Properties predicted by machine learning for real and hypothetical materials:

We ran ML-r²SCAN on Sn12Pd4Ca [#204] and found that its bulk modulus K is 75 GPa.

When C34H26 [#2] is calculated with ML-r²SCAN+rVV10, the bulk modulus K is 11.9 GPa.

When BiZn4Au3Ag2 [#115] is calculated with ML-r²SCAN, the bulk modulus K is 96 GPa.

When Rh4Ir3Cu2Zn6Al3 [#194] is calculated with ML-GGA-PBEsol, the bulk modulus K is 193 GPa.